Task: estimate the ML-r2SCAN+rVV10 with HSE06 band edges result for a cubic LaSn3(100)/cubic CdF2(111) Schottky contact, fit 2 (remark: this method failed a lab check).
Answer: Φ_Bn 0.06 eV